ML-r2SCAN on a learned potential's paths predicts that migration of the Ta vacancy in tantalum monosulfide in R3̄m, #166 (path: the easiest) has a migration barrier of 2.3 eV.
ML-r2SCAN with HSE06 band edges gives a vacancy on the Al sublattice in Sr₃Al₂As₄ in C2/c, #15 (in the growth environment that most promotes this defect) (remark: further charges may be stable) a formation energy with Fermi level in mid gap of 1.3 eV.
ML-r2SCAN+rVV10 gives amorphous Sb63In25Si12 oxide (remark: a learned potential made the glass) a density of 5.7 g/cm³.
ML-r²SCAN predicts that Sc₂Cu₂SiTeSe₅ in C2/c, #15 (remark: without LO-TO splitting) has a highest zone-center phonon frequency of 426 cm-1.
ML-r²SCAN gives a neutral vacancy on the O sublattice in lanthanum copper oxytelluride in P4/nmm, #129 (μ_O at the O-rich limit) a formation energy of 6.6 eV.
ML-r²SCAN predicts that the (11-1) surface of BiYS2 in P21/m has a work function of 4.4 eV.
an ML model of the study of a defect (r2SCAN+rVV10, against HSE06's band edges) gives a P interstitial defect in CdZn₂BeTe₄ in Pmc2₁, #26 (remark: further charges may be stable) a defect's formation energy in mid-gap, under the growth that favours it of 2.3 eV.
ML-r2SCAN+rVV10 gives AgReBr₆ in R3̄, #148 a formation energy of -0.4 eV/atom.
ML-r²SCAN predicts that calcium molybdate in I4₁/a, #88 has a formation energy of -2.7 eV/atom.
ML-r²SCAN predicts that the (101) surface plane of LiTa₁₄InTeS₂ in Imm2, #44 has a work function of 3.9 eV.
ML-r2SCAN+rVV10 gives TiTaAlSiOx glass (Ti:Ta:Al:Si = 66:25:6:3) (remark: a learned potential made the glass) a Young's modulus of 110 GPa.
an ML model of a dielectric-dependent hybrid+SOC predicts that a SrSnO₃/KTa₀.₅Nb₀.₅O₃ heterostructure, pseudomorphic on YScO₃(001) (remark: this method failed a lab check) has a hole barrier from the first layer into the second of -0.5 eV.
ML-r²SCAN predicts that PdAg5 in Cmmm has a phonon-limited resistivity at 300 K of 2.3 μΩ cm.
ML-r2SCAN+rVV10 gives Pmn21 Te2SO7(010) on Fm-3m HfN(100) (remark: this method failed a lab check) a work of separation of 1.6 J/m².
ML-r²SCAN gives Si-La-Mg-Ti-O-N glass (cation ratio Si:La:Mg:Ti = 63:21:13:3, N/(N+O) = 0.23) (remark: a learned potential made the glass) a formation energy of -2.7 eV/atom.
ML-r²SCAN gives Sc2SnSe in P4/mmm a formation energy of -1.2 eV/atom.
ML-HSE06+SOC gives a GeSn (Sn content 12.5%)/SiGe (Ge content 18.75%) heterostructure, pseudomorphic on Si(001) (remark: this method failed a lab check) a hole barrier from the first layer into the second of 1.1 eV.
ML-r2SCAN+rVV10 gives Rb₂LaUSe₄ in P2/m, #10 a bulk modulus of 38 GPa.
ML-r²SCAN gives amorphous Sb39In34Nb27 oxide (remark: a learned potential made the glass) a static dielectric constant of 17.
ML-r2SCAN with HSE06's shift gives SiCaBOx glass (Si:Ca:B = 51:31:18) (remark: a learned potential made the glass; this method failed a lab check) a predicted Tauc gap of 6.7 eV.
ML-r²SCAN gives the (101̄0) surface plane of AuAg₅ in P6̄2m, #189 an adsorption energy of F by r2SCAN of -0.2 eV.
ML-HSE06 predicts that SrCaAsBr in R3m, #160 has a predicted band gap of 2.1 eV.
ML-r2SCAN+rVV10 gives Pm-3m MgPd(110) on Ia-3 In2O3(110) (remark: this method failed a lab check) a work of separation of 2.1 J/m².
ML-r2SCAN+D3 gives Mg–Ge–Sb–Te glass (18 at.% Mg, 28 at.% Ge, 17 at.% Sb and 37 at.% Te) (remark: a learned potential made the glass) a formation energy of -0.2 eV/atom.